Estimates, from a fitted model

Columns: ML-estimated volume per atom V₀ [Å³]; ML-estimated Debye temperature [kelvin]; ML-estimated bulk modulus [GPa]; ML-estimated enthalpy of formation [eV/atom]
P₄Se₅O = 25, 175, 14.6, -0.27
Sr2N3 = 17.6, 337, 63, -0.61
ZrAg₂Te₃S₁₂ = 24, 206, 24.7, -0.31
ZrP₂Se₆ = 27, 158, 17.2, -0.61
InSBr = 27, 169, 21.0, -0.9
HoH3CuSO7 = 10.3, 390, 60, -1.8
V3H4OCl4 = 14.5, 289, 26.4, -1.2
Yb6Cd11Ru = 24, 186, 57, -0.35